Estimates, from a fitted model

ML-estimated band gap energy [electron volts]
potassium gallium disulfide = 3.65
OsSBr = 1.15
Bi1.7Sb0.3Te3 = 0.16
VCl0.94Br0.06O = 1.98
strontium europium tin selenide Sr1.82Eu0.18SnSe4 = 1.76
Rb2HgSb(TeH)Te3 = 1.14
NbZr2BO8 = 4.30
Ba5In4Te4Se7 = 1.84
Zn2SnS4 = 2.59
cobaltic sulfide = 0.52
zirconium nickel sulfide ZrNiS3 = 0.82
BaLi2SiSe4 [Pmn2_1, No. 31] = 3.20
Cs0.08Rb0.92B5O8 = 6.11
Ni0.15Mn1.6FeCu0.15O4 = 1.57
barium tin titanium oxide Ba2Sn0.03Ti0.97O4 = 4.70
Y2Cd0.8Mn0.2S4 [Fd-3m] = 2.53